# Properties predicted by machine learning for possibly hypothetical materials (not calculations)

We ran ML-r²SCAN+rVV10 with HSE06 band edges on cubic CuCl(110)/cubic BaSnO$_{3}$(110) and found that its valence-band offset (CuCl minus BaSnO$_{3}$) is 2.1 eV. When melt-quenched amorphous 50.4Al$_{2}$O$_{3}$·25.6SiO$_{2}$·24.1MgO is calculated with ML-DFT (r2SCAN) (remark: a learned potential made the glass), the estimated E$_{g}$ (with band tails) is 4.1 eV.